Properties predicted by machine learning for materials that may not exist (not calculations).

RuN (F-43m, No. 216) by ML-r²SCAN -> reflectance at 633 nm 62.0 %
Ni2GaSn3 (C2221) by ML-r²SCAN -> reflectance at 633 nm 60.9 %
LaYPd2 (Amm2, No. 38) by ML-r²SCAN -> reflectance at 633 nm 47.2 %
La3CoC4 (C2/m, No. 12) by ML-r²SCAN -> reflectance at 633 nm 51.3 %
La2Ge4B5Ru4Rh4 (Cm, No. 8) by ML-r²SCAN -> reflectance at 633 nm 49.6 %
V3Mo3Hf4 (Amm2) by ML-r²SCAN -> reflectance at 633 nm 59.0 %
Ca9AlZnIn5Ni6 (P-1, No. 2) by ML-r²SCAN -> reflectance at 633 nm 58.9 %
LaRhAu2 (R-3m, No. 166) by ML-r²SCAN -> reflectance at 633 nm 54.9 %
Mg3Pd2Cu (P4/mmm) by ML-r²SCAN -> reflectance at 633 nm 76.8 %
BaLa8Ga4 (I4/m) by ML-r²SCAN -> reflectance at 633 nm 61.1 %
CaVIn8Sn2Ir (C2/m, No. 12) by ML-r²SCAN -> reflectance at 633 nm 63.9 %
La2BeCuGe3Pd3 (P-42m, No. 111) by ML-r²SCAN -> reflectance at 633 nm 50.8 %
ZrTePb18S16 (Immm, No. 71) by ML-r2SCAN+rVV10 -> reflectance at 633 nm 42.4 %
Sc5As4Te (R-3m, No. 166) by ML-r²SCAN -> reflectance at 633 nm 38.6 %
Pu2Mg21Co4Ag6 (C2/m, No. 12) by ML-r²SCAN -> reflectance at 633 nm 65.3 %
Cu4AlSi (Amm2, No. 38) by ML-r²SCAN -> reflectance at 633 nm 64.9 %
NiAs-type CoAs by ML-r²SCAN -> reflectance at 633 nm 54.9 %
La2Pt2Sn (P4/mbm) by ML-r²SCAN -> reflectance at 633 nm 48.7 %
LuCaPd2P2 (P-3m1) by ML-r²SCAN -> reflectance at 633 nm 44.9 %
Ni2PbTe2 (P6_3/mmc, No. 194) by ML-r2SCAN+rVV10 -> reflectance at 633 nm 52.8 %
TaNiAs (Pnma, No. 62) by ML-r²SCAN -> reflectance at 633 nm 50.1 %
ZnIn4Sn3Pd (P4/mcc, No. 124) by ML-r²SCAN -> reflectance at 633 nm 83.7 %
Ta5Ru6Zn (Immm, No. 71) by ML-r²SCAN -> reflectance at 633 nm 52.3 %
ScZn6Si (P4/mmm, No. 123) by ML-r²SCAN -> reflectance at 633 nm 67.3 %
Y2Ni3Au2 (C2/m, No. 12) by ML-r²SCAN -> reflectance at 633 nm 57.2 %
W2Zn2GeSi (Pmmn, No. 59) by ML-r²SCAN -> reflectance at 633 nm 46.2 %
Mn2Cr6FeIr36Rh3 (P4/mmm, No. 123) by ML-r²SCAN -> reflectance at 633 nm 69.4 %
V4Mn3Al (P4/mmm, No. 123) by ML-r²SCAN -> reflectance at 633 nm 49.8 %
Zr2CuAg (Pmma) by ML-r²SCAN -> reflectance at 633 nm 56.0 %
Ca5LaAg3Rh4 (C2221) by ML-r²SCAN -> reflectance at 633 nm 55.4 %
LaIrSiGa2 (P4/nmm, No. 129) by ML-r²SCAN -> reflectance at 633 nm 51.6 %
Ti12Mn2Mo2As5 (P-62m, No. 189) by ML-r²SCAN -> reflectance at 633 nm 56.7 %